Si6H10Cl2As2 [P-1] by ML-r²SCAN+rVV10 -> hole mass 1.79 m_e
amorphous Ti0.52Y0.48O1.76 by ML-r²SCAN+rVV10 (remark: a learned potential made the glass) -> formation energy -3.62 eV/atom
Cs2Pd2Cd [R-3m] by ML-r2SCAN -> bulk modulus 14.1 GPa
monolayer MoS2/PdBi2 by ML-r²SCAN+rVV10 -> unrelaxed work of separation 0.37 J/m²
Ba4MnSn3O12 [Im-3m] by ML-HSE06 -> electronic permittivity 4.74
La4In2O4Te3 [I4/mmm] by ML-r²SCANh -> energy of formation -2.58 eV per atom
CsZnSbTe3 [Cmcm, no. 63] by ML-r²SCAN+rVV10 -> energy of formation -0.61 eV per atom
Y2BIr [R-3m, no. 166] by ML-r2SCAN -> shear modulus 30.8 GPa
Ca2PtAu7 [P-4m2, no. 115] by ML-r2SCAN -> predicted band gap 0.00 eV
monolayer PtTe2 on 1T-TaSe2 by ML-r²SCAN+rVV10 -> unrelaxed work of separation 0.31 J/m²
amorphous SiO2/HfO2 with an oxide layer of 50% In and 50% Pr by ML-r2SCAN (remark: a learned potential made the glass; this method failed a lab check; the HfO2 is largely crystalline) -> threshold shift -0.409 V
Zn(0001) on MoSi2(001) by ML-r²SCAN+rVV10 (remark: this method failed a lab check) -> work of separation 1.78 J/m²